Learned estimates of DFT results.

the rhombohedral CaCN2(11-20)/orthorhombic BiTaO4(010) interface was studied in ML-r2SCAN+rVV10 (remark: this method failed a lab check), where its work of separation W_sep equals 0.93 J/m².
Within ML-HSE06 + spin-orbit coupling, the junction between Al0.125Ga0.875As0.125Sb0.875 and AlAs1−xSbx (x = 0.3125) grown on InAs(001) (remark: this method failed a lab check) is found to have a VBM of Al0.125Ga0.875As0.125Sb0.875 relative to AlAs0.6875Sb0.3125 of 0.54 eV.
a Sr(001)/YF3(001) stack was studied in ML-r2SCAN+rVV10 (remark: this method failed a lab check), where its work of separation W_sep equals 0.81 J/m².
Within ML-r2SCAN+rVV10, Au2RuO5 in P21/c is found to have a formation enthalpy of -0.50 eV/atom.
Within ML-r2SCAN+rVV10, the tetragonal AgInSe2(110)/cubic TiRu(110) interface (remark: this method failed a lab check) is found to have a work of separation W_sep of 2.46 J/m².
Within ML-r2SCAN meta-GGA, VSi2 on a 4H-SiC(000-1) substrate is found to have an interfacial energy σ of 2.54 J/m².
Within ML-GGA-PBEsol, Co6Si2C in P-62m is found to have a bulk resistivity at room temperature of 55 micro-ohm cm.
Mo2B on GaAs(110) was studied in ML-r2SCAN with HSE06 band edges (remark: this method failed a lab check), where its n-type Schottky barrier height equals 0.47 eV.
Within ML-HSE06 hybrid DFT, NiBe3SiN4 in P42/m is found to have an estimated energy gap of 2.48 eV.
Within ML-r2SCAN meta-GGA, Y6SiP2S3 in C2/m is found to have a formation enthalpy of -1.97 eV/atom.
Within ML-r2SCAN+U, NbMoCl2F in P4/mmm is found to have an effective mass (holes) of 0.91 m_0.
Zirconium substituting for scandium in ScF3 in Cmcm was studied in ML-HSE06 hybrid DFT (remark: further charges may be stable), where its (0/−) CTL above the VBM equals 8.56 eV.
Within ML-r2SCAN meta-GGA, BaMnNi18P10 in R3m is found to have an estimated energy gap of 0.00 eV.
Within ML-r2SCAN+rVV10, a-In18Sb39Te4Se39 (remark: a learned potential made the glass) is found to have a density of 5.73 g/cc.
(In,Sc)O_x-inserted amorphous SiO2/HfO2 (inserted cations: 75% In, 25% Sc) was studied in ML-r2SCAN meta-GGA (remark: a learned potential made the glass; this method failed a lab check; the HfO2 is largely crystalline), where its V_th shift equals -0.135 V.
Within ML-r2SCAN meta-GGA, Ca2Be2SnP4 in Cc is found to have an effective mass (holes) of 0.42 m_0.